At the ML-r2SCAN level, a neutral yttrium vacancy in yttrium platinum germanide YPt5Ge2 (No. 139) (Y-rich) shows a formation enthalpy of 4.46 eV.
At the ML-r²SCAN+rVV10 level, the (100) surface of IrSbTe (P213) shows an ionization potential (IP) of 5.03 eV.
At the ML-r2SCAN level, VIr on ZnO(10-10) shows an interface energy of 1.09 J/m^2.
According to ML-r2SCAN, amorphous Hf70Co30 oxide (remark: a learned potential made the glass) has a static dielectric constant of 18.4.
According to ML-HSE06+SOC, a GaSb0.75As0.25/GaAs heterostructure grown on GaAs(001) (remark: this method failed a lab check) has a conduction band discontinuity ΔE_c (positive if higher in GaAs) of -0.18 eV.
At the ML-r2SCAN level, the (001) surface of palladium copper sulfide Pd8Cu2S (No. 71) shows a surface energy of 1.28 J/m^2.
At the ML-r²SCAN+rVV10 level, CuPd(110) deposited on Hf-terminated aluminium diboride-type HfB2(0001) (remark: this method failed a lab check) shows a work of separation of 4.91 J/m^2.
According to ML-r²SCAN+rVV10, Fm-3m Ag(111) on Pnma NdGaO3(100) (remark: this method failed a lab check) has a work of separation of 0.89 J/m^2.
At the ML-r2SCAN level, SrGa2SiS6 (No. 1) (remark: without LO-TO splitting) shows a highest Γ-point phonon frequency of 527 cm-1.
At the ML-r²SCAN+rVV10 with HSE06 band edges level, Cr2AlC(0001) (P63/mmc) on LuNbO4(110) (C2/c) (remark: this method failed a lab check) shows an n-SBH of 1.16 eV.
At the ML-r²SCAN+rVV10 level, a neutral copper vacancy in Y2Cu2Ir intermetallic (No. 65) (Cu-rich) shows a formation enthalpy of 0.71 eV.
According to ML-r2SCAN, Ag2C12HF (No. 156) has an estimated E_gap of 0.00 eV.
At the ML-r²SCAN on a learned potential's paths level, Th migration by the interstitial mechanism in CeTh6HfO16 (F-43m) (charge: 2, path: the easiest) shows a migration barrier of 1.99 eV.
At the ML-r2SCAN level, Pu2Zr3Mn4Cu6Ir6 (No. 99) shows an estimated E_gap of 0.00 eV.
At the ML-r²SCAN+rVV10 with HSE06 band edges level, LaPb3(110) (Pm-3m) on WSe2(0001) (P63/mmc) (remark: this method failed a lab check) shows an n-SBH of 0.31 eV.
According to ML-r²SCAN+rVV10, a W(100) contact to 1L PtTe2 has a work of separation without relaxation of 3.24 J/m^2.
According to ML-r2SCAN, CaTi(PO4)2 (P-1) has a m_h* of 4.8 m_e.
At the ML-r2SCAN level, BaAl2As2O7 (R32) shows a m_h* of 6.3 m_e.
At the ML model of a dielectric-dependent hybrid+SOC level, β-Al0.25In0.25Ga1.5O3/β-Al1.5In0.25Ga0.25O3 on β-AlGaO3(001) (remark: this method failed a lab check) shows a valence band discontinuity ΔE_v (positive if higher in β-Al0.25In0.25Ga1.5O3) of 0.32 eV.
At the ML-r²SCAN+rVV10 level, Na(110) deposited on TiSi2(111) (C54 type) (remark: this method failed a lab check) shows a work of separation of 1.15 J/m^2.
At the ML-r²SCAN+rVV10 level, a Ga(010) contact to 1L phosphorene shows a work of separation without relaxation of 1.14 J/m^2.
At the ML-r2SCAN level, YAsP4 (No. 11) shows an electronic dielectric permittivity ε_el (r2SCAN meta-GGA) of 11.8.
According to ML-r2SCAN, a Cu2Sb contact to Si(111) has an interface energy of 0.51 J/m^2.
At the ML-r2SCAN level, glassy Sb-As-Se-S (23 at.% As, 22 at.% Se and 9 at.% S, balance Sb) (remark: a learned potential made the glass) shows a static dielectric constant of 31.0.